Ru (10-11)–ML WSSe (S side down) interface / ML-r2SCAN+rVV10 with HSE06 band edges (remark: this method failed a lab check) / ΦBn: 0.74 eV
Ir (100)–ML WSSe (S side down) interface / ML-r2SCAN+rVV10 with HSE06 band edges (remark: this method failed a lab check) / ΦBn: 0.80 eV
IrTe2–ML h-BN interface / ML-r2SCAN+rVV10 with HSE06 band edges (remark: this method failed a lab check) / ΦBn: 3.79 eV
Fe (110)–ML α-In2Se3 (octahedral In down) interface / ML-r2SCAN+rVV10 with HSE06 band edges (remark: this method failed a lab check) / ΦBn: 0.01 eV
monolayer ZrS2 on Au(100) / ML-r2SCAN+rVV10 with HSE06 band edges (remark: this method failed a lab check) / ΦBn: 0.36 eV
Ru (11-20)–ML antimonene interface / ML-r2SCAN+rVV10 with HSE06 band edges (remark: this method failed a lab check) / ΦBn: 1.01 eV
Ti3C2Cl2–ML ZrS2 interface / ML-r2SCAN+rVV10 with HSE06 band edges (remark: this method failed a lab check) / ΦBn: 0.25 eV
Y (10-10)–ML SnO interface / ML-r2SCAN+rVV10 with HSE06 band edges (remark: this method failed a lab check) / ΦBn: 1.75 eV
NiSi2 (110)–ML MoTe2 interface / ML-r2SCAN+rVV10 with HSE06 band edges (remark: this method failed a lab check) / ΦBn: 0.81 eV
RhTe2–ML ZrS3 interface / ML-r2SCAN+rVV10 with HSE06 band edges (remark: this method failed a lab check) / ΦBn: 0.48 eV
monolayer HfSe2 on CoSi2(110) / ML-r2SCAN+rVV10 with HSE06 band edges (remark: this method failed a lab check) / ΦBn: 0.30 eV
monolayer SnSe on 1T-TaSe2 / ML-r2SCAN+rVV10 with HSE06 band edges (remark: this method failed a lab check) / ΦBn: 1.45 eV
Sb (01-12)–ML Bi2Te3 interface / ML-r2SCAN+rVV10 with HSE06 band edges (remark: this method failed a lab check) / ΦBn: -0.62 eV
Ti (10-11)–ML MoSSe (Se side down) interface / ML-r2SCAN+rVV10 with HSE06 band edges (remark: this method failed a lab check) / ΦBn: 0.94 eV
AuIn2 (111)–ML GeS interface / ML-r2SCAN+rVV10 with HSE06 band edges (remark: this method failed a lab check) / ΦBn: 0.87 eV
Td-WTe2–ML MoSi2N4 interface / ML-r2SCAN+rVV10 with HSE06 band edges (remark: this method failed a lab check) / ΦBn: 0.95 eV
monolayer HfSe2 on ZrN(100) / ML-r2SCAN+rVV10 with HSE06 band edges (remark: this method failed a lab check) / ΦBn: 0.13 eV
Ni (100)–ML α-In2Se3 (octahedral In down) interface / ML-r2SCAN+rVV10 with HSE06 band edges (remark: this method failed a lab check) / ΦBn: 0.02 eV
Bi (01-12)–ML Bi2Te3 interface / ML-r2SCAN+rVV10 with HSE06 band edges (remark: this method failed a lab check) / ΦBn: -0.65 eV
ZrSiTe–ML BiOI interface / ML-r2SCAN+rVV10 with HSE06 band edges (remark: this method failed a lab check) / ΦBn: 0.10 eV
Sn (100)–ML WSi2N4 interface / ML-r2SCAN+rVV10 with HSE06 band edges (remark: this method failed a lab check) / ΦBn: 1.08 eV
monolayer HfSe2 on Au(111) / ML-r2SCAN+rVV10 with HSE06 band edges (remark: this method failed a lab check) / ΦBn: 0.25 eV
Tl (0001)–ML PbI2 interface / ML-r2SCAN+rVV10 with HSE06 band edges (remark: this method failed a lab check) / ΦBn: -0.43 eV
Pd (100)–ML GaTe interface / ML-r2SCAN+rVV10 with HSE06 band edges (remark: this method failed a lab check) / ΦBn: 0.98 eV
PdTe2–ML MoSSe (Se side down) interface / ML-r2SCAN+rVV10 with HSE06 band edges (remark: this method failed a lab check) / ΦBn: 1.09 eV
monolayer MoSi2N4 on Pb(100) / ML-r2SCAN+rVV10 with HSE06 band edges (remark: this method failed a lab check) / ΦBn: 0.20 eV
As (0001)–ML α-In2Se3 (octahedral In down) interface / ML-r2SCAN+rVV10 with HSE06 band edges (remark: this method failed a lab check) / ΦBn: -0.32 eV
Rh (100)–ML ZrSe2 interface / ML-r2SCAN+rVV10 with HSE06 band edges (remark: this method failed a lab check) / ΦBn: 0.40 eV
monolayer Bi2Te3 on TiTe2 / ML-r2SCAN+rVV10 with HSE06 band edges (remark: this method failed a lab check) / ΦBn: -0.08 eV
TiN (110)–ML PtSe2 interface / ML-r2SCAN+rVV10 with HSE06 band edges (remark: this method failed a lab check) / ΦBn: 0.80 eV
As (01-12)–ML WS2 interface / ML-r2SCAN+rVV10 with HSE06 band edges (remark: this method failed a lab check) / ΦBn: 0.65 eV
TiTe2–ML α-In2Se3 (tetrahedral In down) interface / ML-r2SCAN+rVV10 with HSE06 band edges (remark: this method failed a lab check) / ΦBn: 1.00 eV